Machine-learning estimates, not calculations

formula; method; remark; interface separation energy [J/m²]
Fm3̄m Au(111)/I4/mmm Sr₂ZnN₂(110) junction; surrogate r²SCAN+rVV10; this method failed a lab check: work of separation; 1.35
Pm3̄m BaNbO₃(110)/Pm3̄m UO₃(100) junction; surrogate r²SCAN+rVV10; this method failed a lab check: work of separation; 2.38
P6/mmm YbSi₂(112̄1)/Im3̄m Nb(110) junction; surrogate r²SCAN+rVV10; -; 3.44
Pm3̄m Sc₃InN(111)/Fm3̄m KCl(110) junction; surrogate r²SCAN+rVV10; this method failed a lab check: work of separation; 0.82
P63/mmc Ti3AlC2(0001) on Pnma IrSi(010); surrogate r²SCAN+rVV10; -; 4.9
Fm3̄m Co₂MnGe(100)/F4̄3m CdSe(100) junction; surrogate r²SCAN+rVV10; this method failed a lab check: work of separation; 2.06
Pnma PtSi(011) on P63mc CuI(10-10); surrogate r²SCAN+rVV10; this method failed a lab check: work of separation; 0.84
P4̄2₁c Pd₄S(100)/Pnma PtSi(011) junction; surrogate r²SCAN+rVV10; -; 3.61